Estimates for ideal, clean interfaces

At the estimated r2SCAN+rVV10 level, ScNi₂(110) with a MnPt(101) overlayer shows a work of separation (WoS) of 3.77 J m-2.
According to estimated r2SCAN+rVV10, NaMgF₃(001) with an AlP(110) overlayer has a work of separation (WoS) of 1.32 J m-2.
At the estimated r2SCAN+rVV10 level, BaCO₃(100) with a Ti(0001) overlayer (remark: this method failed a lab check: work of separation) shows a work of separation (WoS) of 1.43 J m-2.
At the estimated r2SCAN+rVV10 level, Fddd TiGe2(010) on R-3 CaPtF6(01-12) (remark: this method failed a lab check: work of separation) shows a work of separation (WoS) of 1.56 J m-2.
At the estimated r2SCAN+rVV10 level, I4/mmm TiGa3(112) on P63/mmc Ti2InN(0001) shows a work of separation (WoS) of 3.89 J m-2.
At the estimated r2SCAN+rVV10 level, AlAs(110) with a NbAs₂(201̄) overlayer (remark: this method failed a lab check: work of separation) shows a work of separation (WoS) of 1.08 J m-2.
At the estimated r2SCAN+rVV10 level, P21/c Co2Al9(001) on I4/mmm Sr3Ti2O7(001) (remark: this method failed a lab check: work of separation) shows a work of separation (WoS) of 1.71 J m-2.
At the estimated r2SCAN+rVV10 level, a Ba(110) coating on Si-terminated W₅Si₃(110) (W5Si3 structure) (remark: this method has passed no lab check, and failed one on pairs that react) shows an interfacial cleavage energy of 1.93 J m-2.
At the estimated r2SCAN+rVV10 level, Fm-3m ScSb(100) on P-3m1 PdTe2(0001) shows a work of separation (WoS) of 0.62 J m-2.
According to estimated r2SCAN+rVV10, TiAl(101) on Al-ended Ti2AlC(0001) (211 MAX structure) (remark: this method has passed no lab check, and failed one on pairs that react) has an interfacial cleavage energy of 3.08 J m-2.
According to estimated r2SCAN+rVV10, Pm-3m VTc(110) on Cmcm NiB(111) has a work of separation (WoS) of 4.96 J m-2.
According to estimated r2SCAN+rVV10, Fm-3m YH2(110) on Cmcm NbB(001) has a work of separation (WoS) of 2.19 J m-2.
According to estimated r2SCAN+rVV10, Ga(111) with a TaGe₂(0001) overlayer has a work of separation (WoS) of 2.07 J m-2.
According to estimated r2SCAN+rVV10, cubic GeTe(100) with a Ni₃S₂(011̄2) overlayer (remark: this method failed a lab check: work of separation) has a work of separation (WoS) of 1.66 J m-2.
According to estimated r2SCAN+rVV10, NbRh₃(111) with an YB₂(101̄1) overlayer has a work of separation (WoS) of 3.82 J m-2.
According to estimated r2SCAN+rVV10, Ag₂BaSnS₄(001) with a CoGa(110) overlayer (remark: this method failed a lab check: work of separation) has a work of separation (WoS) of 0.83 J m-2.